Keep in mind that the ML-estimated unit-cell parameter a of Zr0.45Ta0.55Co2 (Fd-3m) is 7.5 ångströms. Re: ML-estimated unit-cell parameter a of CuPNi2 (Fm-3m)
It's 7.9 Å.